Surrogate-model predictions

compound  functional  remark  W_sep [J/m²]
P6/mmm LaGa2(0001) on P63/mmc Tc(0001)  ML-r2SCAN+rVV10  -  3.6
cubic LaPt2(110) on top of hexagonal Zr5Si3(10-10)  ML-r2SCAN+rVV10  -  4
cubic Cu3Au(100) on top of tetragonal TaP(001)  ML-r2SCAN+rVV10  -  4.1
tetragonal MoB(001) on top of hexagonal BaAg5(10-10)  ML-r2SCAN+rVV10  -  2
orthorhombic MgB4(001) on top of tetragonal Si3Ge(110) [diamond structure (100)]  ML-r2SCAN+rVV10  -  2.4
orthorhombic Y4C5(110) on top of trigonal AgScSe2(10-10)  ML-r2SCAN+rVV10  this method failed a lab check: work of separation  1.4
TiAl(101) in contact with BN(0001) (layered boron nitride type)  ML-r2SCAN+rVV10  this method failed its lab check  0.3
orthorhombic InGaN2(010) [wurtzite (10-10)] on top of tetragonal SnO(001)  ML-r2SCAN+rVV10  -  1
hexagonal Tc(0001) on top of face-centered cubic Pt(100)  ML-r2SCAN+rVV10  -  5.2
cubic Mo3Ge(111) on top of rhombohedral RbNdO2(0001)  ML-r2SCAN+rVV10  this method failed a lab check: work of separation  0.6
Im-3m V(110) on P6422 TaSi2(10-11)  ML-r2SCAN+rVV10  -  4.4
CoAl(110) in contact with tugarinovite-structured MoO2(010)  ML-r2SCAN+rVV10  this method has passed no lab check, and failed one on pairs that react  1.8